According to ML-r²SCAN, Ca$_{5}$V$_{4}$O$_{15}$ (P1, triclinic) has an electron effective mass m* of 11 m_0.
According to ML-r²SCAN, Gd$_{2}$WO$_{6}$ (P2$_{1}$2$_{1}$2$_{1}$, orthorhombic) has an electron effective mass m* of 8 m_0.